Estimates for ideal, clean interfaces

Within ML-r2SCAN+rVV10, Mo₂N (101) (I4₁/amd)/RbCaF₃ (110) (Pm3̄m) (remark: this method failed a lab check: work of separation) is found to have a work of interfacial separation of 1.02 J m⁻².

Ru (0001) (P6₃/mmc)/MoGe₂ (001) (Pnma) was studied in ML-r2SCAN+rVV10, where its work of interfacial separation equals 4.23 J m⁻².

Nb (111) (Im3̄m)/Pt₂Si₃ (0001) (P6₃/mmc) was studied in ML-r2SCAN+rVV10, where its work of interfacial separation equals 4.4 J m⁻².

Ca₄Bi₂O (001) (I4/mmm)/CaZn₂P₂ (0001) (P3̄m1) was studied in ML-r2SCAN+rVV10, where its work of interfacial separation equals 0.8 J m⁻².

Within ML-r2SCAN+rVV10, TiIr₃ (100) (Pm3̄m)/Pt (100) (Fm3̄m) is found to have a work of interfacial separation of 6.87 J m⁻².

P63/mmc K3Bi(10-10) on P63/mmc InSe(0001) was studied in ML-r2SCAN+rVV10, where its work of interfacial separation equals 0.28 J m⁻².

W₅Si₃ (110) (I4/mcm)/Ni₂Ge (100) (Pnma) was studied in ML-r2SCAN+rVV10, where its work of interfacial separation equals 3.84 J m⁻².

Within ML-r2SCAN+rVV10, Mo (100) (Im3̄m)/InSb (110) (F4̄3m) (remark: this method failed a lab check: work of separation) is found to have a work of interfacial separation of 2.59 J m⁻².

Within ML-r2SCAN+rVV10, LuRh₂ (110) (Fd3̄m)/Ti₂AlN (0001) (P6₃/mmc) is found to have a work of interfacial separation of 4.91 J m⁻².

P-6m2 WN(0001) on P-3m1 MgI2(0001) was studied in ML-r2SCAN+rVV10 (remark: this method failed a lab check: work of separation), where its work of interfacial separation equals 0.5 J m⁻².

Within ML-r2SCAN+rVV10, I4/m Nb4N5(001) on Fm-3m SnTe(100) (remark: this method failed a lab check: work of separation) is found to have a work of interfacial separation of 0.93 J m⁻².

NbC (100) (Fm3̄m)/InN (101̄0) (P6₃mc) was studied in ML-r2SCAN+rVV10 (remark: this method failed a lab check: work of separation), where its work of interfacial separation equals 1.8 J m⁻².

Within ML-r2SCAN+rVV10, TmIn₃ (111) (Pm3̄m)/Nb₄O₅ (201) (P4₂/nmc) is found to have a work of interfacial separation of 1.94 J m⁻².

Within ML-r2SCAN+rVV10, PrB₆ (111) (Pm3̄m)/Ag (110) (Fm3̄m) is found to have a work of interfacial separation of 1.4 J m⁻².

Within ML-r2SCAN+rVV10, DyH₂ (110) (Fm3̄m)/HfSiS (001) (P4/nmm) is found to have a work of interfacial separation of 1 J m⁻².

C2/c Nb2O5(001) on I41/amd CaCrO4(100) was studied in ML-r2SCAN+rVV10, where its work of interfacial separation equals 0.99 J m⁻².